ML-r²SCAN gives the (31-2) surface of Ir3Mg5 (C2/c) a work function of 4.1 eV.
ML-r²SCAN gives tetragonal Ag4Au7Pt (I4/mmm, no. 139) a shear modulus of 30 GPa.
ML-r2SCAN+rVV10 with HSE06 band edges predicts that a Si dopant on an Al site in cubic ordered In0.75Al0.25As (P-43m, no. 215) (remark: further charges may be stable) has a transition level above valence band (+1/0) of 1.0 eV.
ML-r²SCAN gives orthorhombic AsHgKO4 (Cmcm, no. 63) a bulk modulus of 60 GPa.